Rough figures, taken from calculations and perturbed at random.

For the relative energy ΔE (substituting for As in GaAs atomic layer 7, main interface site = 0) of the O-on-As substitutional defect at the interface of AlAs on (001)-oriented GaAs (impurity sheet density 1.56×10¹⁴ cm⁻²) (remark: a nearly equal site gives another shift), approximate DFT (r2SCAN) yields 1.0 eV.
Approximate DFT (r2SCAN) | copper interstitial migration in rhombohedral LiTaO3 (q = +1) | migration energy barrier Em parallel to the (0 0 1) plane | about 0.83 eV
Our approximate hybrid DFT (HSE06) estimate of the complex binding energy (C_O⁻¹ + Si_Ga⁺¹ -> (C_O–Si_Ga)⁰, energy released on pairing) for a carbon–silicon defect pair (CO–SiGa) in beta-Ga2O3 is about 0.0 eV.
With approximate r²SCAN+rVV10, the work of interfacial separation for R-3m Sb(0001) on P-3m1 Ge2Sb2Te5(0001) (remark: this method failed a lab check: work of separation) is 0.61 J m-2.
In approximate r²SCAN+rVV10, the work of interfacial separation associated with Pnma GdGaO3(100) on Fm-3m Na2Te(110) is about 1.03 J m-2.
For the bulk-to-interface segregation energy ΔE_seg (In0.25Ga0.75N bulk reference) for the As-on-N substitutional defect at the interface of In0.25Ga0.75N on (0001)-oriented GaN (impurity sheet density 2.85×10¹⁴ cm⁻²), the approximate DFT (r2SCAN) value is about -0.13 eV.
Next is an yttrium–hydrogen defect pair (Y_Hf–H_i) in hafnon (HfSiO4), where approximate hybrid DFT (HSE06) puts the metastable (−1/−2) charge transition level above the VBM at 4.1 eV.
For Sb2Te(0001) [P-3m1] on MgAl2Se4(0001) [R-3m] (remark: this method failed a lab check: work of separation), the approximate r²SCAN+rVV10 work of interfacial separation is about 0.5 J m-2.
